Estimates for ideal, clean interfaces

When BaBr2(001) on top of Ba2ZnN2(001) is calculated with ML-predicted r²SCAN+rVV10, the work of separation is 0.58 J m-2.
When the Ta2B(101)/TiN(001) interface is calculated with ML-predicted r²SCAN+rVV10 (remark: this method has passed no lab check, and failed one on pairs that react), the work of separation is 3.57 J m-2.
When Fm-3m YB12(111) on P63/mmc Ta2AlC(0001) is calculated with ML-predicted r²SCAN+rVV10, the work of separation is 8.14 J m-2.
When Pnma IrGe(001) on P-6m2 MoC(10-10) is calculated with ML-predicted r²SCAN+rVV10, the work of separation is 3.2 J m-2.
When AlB2-type YSi2(11-20) on top of Ga2Te5(100) is calculated with ML-predicted r²SCAN+rVV10 (remark: this method failed a lab check: work of separation), the work of separation is 0.51 J m-2.
We ran ML-predicted r²SCAN+rVV10 on Cd(0001) on top of β-W(110) and found that its work of separation is 2.66 J m-2.
We ran ML-predicted r²SCAN+rVV10 on Zr2InN(0001) on top of PrCd(111) and found that its work of separation is 2.43 J m-2.
We ran ML-predicted r²SCAN+rVV10 on ZrMo2(111) on top of BaHBr(001) (remark: this method failed a lab check: work of separation) and found that its work of separation is 0.84 J m-2.